crystal  space group  system  method  result
Ca<sub>3</sub>La<sub>4</sub>Mn<sub>2</sub>B<sub>2</sub>C<sub>10</sub>  Cmcm  -  ML-r²SCAN  magnetisation 0.004 T
Sc<sub>2</sub>Nb<sub>6</sub>Co<sub>5</sub>Ni<sub>7</sub>Sn<sub>6</sub>  I-4m2  -  ML-PBEsol  Young's modulus 204 GPa
Y<sub>2</sub>Rh  Pnma  -  ML-r²SCAN  unscreened plasma energy of free electrons 2.62 eV
ZnAl<sub>10</sub>SnTe<sub>12</sub>Se<sub>6</sub>  P1  -  ML-r2SCAN+rVV10  cohesive energy 3.58 eV/atom
NaInP2O7  P21/c  (100) surface  ML-r²SCAN  filled surface states above valence top 0.68 eV
InZn<sub>7</sub>  Fm-3m  -  ML-r²SCAN  reflectance (550 nm) 87.7 %
CaSc2Rh2  P4/mbm  -  ML-r²SCAN  reflectance (dip in reflectance) 43.2 %
EuSc2Se4  I-42d  -  ML-r²SCAN  density 5.56 g/cm³
Sb<sub>2</sub>Rh<sub>3</sub>ZrSi<sub>4</sub>  P-4m2  -  ML-r²SCAN  interband ε2 (1.5 eV) 20.2
V<sub>2</sub>Zn<sub>3</sub>P<sub>2</sub>Au<sub>6</sub>O<sub>22</sub>  I4<sub>1</sub>/a  -  ML-r²SCAN  cohesive energy with spin-orbit coupling 4.25 eV/atom
Rb3Ca2H7  I4/mmm  -  ML-r2SCAN shifted to the HSE06 gap  refractive index at 589 nm (across c) 1.72
In<sub>3</sub>NiAsO<sub>10</sub>  P4/n  at a temperature of 300 K  ML-r²SCAN  isochoric heat capacity 2.82 MJ/(m³ K)
K<sub>5</sub>Ni<sub>2</sub>Ge<sub>5</sub>As<sub>5</sub>Ir<sub>3</sub>Pt<sub>5</sub>  P-4m2  -  ML-r²SCAN  Debye temperature 230 K
PoGe<sub>6</sub>Se<sub>4</sub>I<sub>5</sub>  R-3m  -  ML-r2SCAN + spin-orbit coupling  valence spin splitting 0.00 meV
CuAu5Ga6  Immm  -  ML-r²SCAN  unscreened plasma energy of free electrons 7.53 eV
CdIn<sub>6</sub>Te<sub>4</sub>  P-1  -  ML-r2SCAN+rVV10  longitudinal sound speed 2.62 km/s